Values estimated by a neural network for known or invented materials.

When K$_{2}$OsBr$_{4}$Cl$_{2}$ (space group C2/m) is calculated with ML-r²SCAN+rVV10, the mean electron effective mass is 8.6 electron masses.
We ran ML-r²SCAN on Pd/Rh site exchange in Zn$_{2}$Ag$_{3}$PdRh$_{3}$Au$_{3}$ (space group Pmmm) (charge: 0) and found that its energy to exchange two nearby atoms is -0.18 eV.
We ran ML-r²SCAN+U, with HSE06's ε∞ on Cu2Ti2SiO8 (space group C2/m) and found that its static dielectric constant is 18.8.
We ran ML-HSE on a (101)-oriented surface of Mn$_{3}$Ga$_{2}$O$_{6}$ (space group I4/mmm) (from the bulk band edges) and found that its ionization potential is 5.16 eV.
When the (010) surface of TaW2Ge6 (space group C222) is calculated with ML-r²SCAN, the surface energy is 1.36 J/m².
When a (0001)-oriented surface of KGeSb (space group P6$_{3}$mc) is calculated with ML-r²SCAN+rVV10, the ionization potential is 1.81 eV.
We ran ML-r²SCAN with HSE06's shift on Si$_{0.85}$Zr$_{0.15}$O$_{2}$ glass (remark: a learned potential made the glass; this method failed a lab check) and found that its estimated Tauc gap is 6.13 eV.
When YF$_{3}$(010) covered by Ru(0001) is calculated with ML-r²SCAN+rVV10 with HSE06 band edges, the electron barrier is 3.81 eV.
When a ($\bar{1}$11)-oriented surface of HgC$_{8}$F$_{15}$ (space group P$\bar{1}$) is calculated with ML-r²SCAN, the surface energy is 0.05 J/m².
When a (110)-oriented surface of LiCu$_{3}$HfSe$_{4}$ (space group P$\bar{4}$3m) is calculated with ML-r²SCAN, the ionization potential is 4.81 eV.
When InAl$_{3}$P$_{4}$ (space group Cm) (at 300 kelvin) is calculated with ML-r²SCAN, the isotopically pure lattice thermal conductivity is 33 W/(m K).
When La2MgGa (space group Cmcm) is calculated with ML-r²SCAN, the formation energy is -0.38 eV per atom.